Machine-learning estimates, not calculations

3C-CSi, diffusion of the Cu_Si-V_Si complex, neutral / surrogate r²SCAN / migration barrier 3.62 eV
m-HfO2, (P_O–Cu_i) defect complex / estimated HSE06 (remark: shallow levels aren't counted) / trap level Et − Ev (7+/6+) 1.22 eV